Rough figures, taken from calculations and perturbed at random

approximate HSE06 run on GeO2, B on interstitial sites with charge +1, α-quartz finished: long-range migration barrier (in all three dimensions) = 2.43 eV
approximate HSE06 run on 2H-MoS2, Mo vacancy as a nearest neighbour of a vacancy on the Mo sublattice (remark: v_Mo–v_Mo(-3) may not be converged; v_Mo–v_Mo can rearrange into a lower defect) finished: ε(-2/-3) − E_V = 0.86 eV
approximate HSE06 run on zinc-blende GaAs (F-43m), nearest-neighbor pair of an As vacancy and Sn replacing a Ga atom (remark: Sn_Ga–v_As can rearrange into a lower defect; v_As can rearrange into a lower defect) finished: binding energy (positive if they attract) (Sn_Ga(+1) + v_As(-1) → Sn_Ga–v_As(0)) = 1.05 eV
approximate HSE06 run on β-Si3N4 (P63/m), complex of substitutional Al on the Si site and a single N vacancy at nearest-neighbour separation finished: +2/0 thermodynamic level (from VBM) = 0.68 eV
approximate HSE06 run on diamond, arsenic in place of one carbon atom next to phosphorus substituting for carbon (remark: As_C–P_C(0) has rearranged away from the named sites; the host may rearrange around As_C–P_C(0)) finished: transition level above valence band (+2/0) = 2.54 eV
approximate HSE06 run on α-Al2O3, Mg on the Al sublattice directly beside one N atom in place of a host O atom finished: transition level for +2/+1 relative to the VBM = 1.44 eV
approximate HSE06 run on 4H-SiC, S_C-N_i pair (remark: N_i can rearrange into a lower defect) finished: binding energy with the Fermi level at mid-gap = 0.91 eV
approximate HSE06 run on SiGe, ordered as zinc blende (the real alloy is random), one P atom in place of a host Ge atom in the first coordination shell of the P-on-Ge substitution (remark: P_Ge–P_Ge can rearrange into a lower defect) finished: binding energy (positive if they attract) (P_Ge(+1) + P_Ge(+1) → P_Ge–P_Ge(+2)) = -0.63 eV
approximate HSE06 run on wurtzite GaN (P63mc), Fe on the Ga sublattice next to substitutional Ca on the Ga site finished: pair binding energy for a Fermi level at the valence band's top = 0.51 eV
approximate HSE06 run on YOF (R-3m), calcium migration by the interstitial mechanism, rhombohedral, charge +2 (remark: In r2SCAN the search met a form with two or more host atoms on other elements' sites, 2.2 eV under the path's top) finished: migration barrier (in all three dimensions) = 3.38 eV
approximate HSE06 run on alpha-quartz SiO2 (P3221), F in place of one O atom paired with a F atom occupying an O site finished: energy released by the reaction F_O(-1) + F_O(-1) → F_O–F_O(-2) = -0.21 eV
approximate HSE06 run on CaF2 (Fm-3m), O migration by the interstitial mechanism, fluorite-type, charge 0 finished: long-range migration barrier (in all three dimensions) = 0.27 eV
approximate HSE06 run on monoclinic HfO2 (P21/c), C at an O site paired with W substituting for Hf (remark: C_O–W_Hf can rearrange into a lower defect) finished: E(-2/-3) − E_VBM = 5 eV
approximate r2SCAN run on Y3Al5O12 (Ia-3d), +4 state of C on interstitial sites, garnet finished: rate-limiting migration barrier (in all three dimensions) = 2.08 eV
approximate HSE06 run on InGaZnO4 (P2/m), Ga-on-Zn substitution in the first coordination shell of one Al atom in place of a host Zn atom, an ordered alloy finished: binding energy of the pair in charge state +2 = -0.27 eV
approximate HSE06 run on rutile TiO2, complex of the Al-on-Ti substitution and an interstitial H atom at nearest-neighbour separation (remark: sensitive to the host's soft mode) finished: E_C − ε(0/-1) = 0.7 eV
approximate HSE06 run on monoclinic ZrO2, lanthanum substituting for zirconium finished: distance of the 0/-1 level below the conduction band = 4.64 eV
approximate HSE06 run on bixbyite In2O3, Zr substituting for In and Mo at a site normally held by In side by side finished: transition level above valence band (+3/+2) = 1.78 eV
approximate HSE06 run on rhombohedral LaAlO3, Hf on the Al sublattice and one Hf atom in place of a host Al atom side by side finished: binding energy (positive if they attract) (Hf_Al(+1) + Hf_Al(+1) → Hf_Al–Hf_Al(+2)) = -0.23 eV
approximate HSE06 run on diamond-cubic Ge (Fd-3m), nitrogen replacing a germanium atom paired with a Sb_Ge substitution finished: binding energy for E_F pinned at the valence band's top = 0.46 eV
approximate HSE06 run on cubic Y2O3 (Ia-3), Ge on Y's site next to Ge on Y's site finished: pair binding energy at total charge -2 = -0.02 eV
approximate HSE06 run on hafnon, HfSiO4, P atom occupying a Si site paired with substitutional Y on the Hf sublattice (remark: some electrons of P_Si–Y_Hf(-4) may be the host's own; P_Si–Y_Hf(-4) may not be converged) finished: energy of the -2/-4 transition above the valence band top = 6.91 eV
approximate HSE06 run on wurtzite AlN, Hf on Al's site next to Y on Al's site finished: transition level for +1/0 relative to the VBM = 4.97 eV
approximate HSE06 run on wurtzite ZnO, F on O's site next to In on Zn's site finished: binding energy (positive if they attract) (F_O(+1) + In_Zn(+1) + 2 e⁻ → F_O–In_Zn(0)) = -0.37 eV
approximate HSE06 run on zinc-blende CdTe, As on Te's site next to Ga on Cd's site finished: charge-conserving binding energy for As_Te(-1) + Ga_Cd(+1) → As_Te–Ga_Cd(0) = 0.14 eV
approximate r2SCAN run on wurtzite BeO, Ar in interstitial configuration with charge 0 finished: kinetic barrier to long-range diffusion (in all three dimensions) = 0.98 eV
approximate HSE06 run on HfZrO4 (Pc), substitutional Al on the Zr site adjacent to the N_O substitutional defect, an ordered alloy finished: thermodynamic charge transition level (+3/+1) from the valence band = 1.7 eV
approximate r2SCAN run on Ga2O3 (C2/m), As migration by the interstitial mechanism, β-phase, charge +3 finished: diffusion barrier (along [0 1 0]) = 0.06 eV
approximate r2SCAN run on Au, Al on the Au site paired with a Au vacancy, fcc finished: migration barrier (in all three dimensions) = 0.21 eV
approximate r2SCAN run on WC-type TaN, Pt on Ta moving with a neighbouring V_Ta finished: kinetic barrier to long-range diffusion (within the (0 0 1) plane) = 3.25 eV
approximate HSE06 run on hexagonal La2O3 (P-3m1), Ge-on-La substitution adjacent to a vacancy left by a missing La atom (remark: the host may rearrange around Ge_La–v_La(+1); Ge_La–v_La can rearrange into a lower defect; the host may rearrange around v_La(0)) finished: binding energy when E_F lies at the host's own trapped hole's level = 0.33 eV
approximate HSE06 run on silicon, B-on-Si substitution and the Al-on-Si substitution on neighbouring sites finished: defect-pair binding energy for Al_Si(-1) + B_Si(-1) → Al_Si–B_Si(-2) = -0.06 eV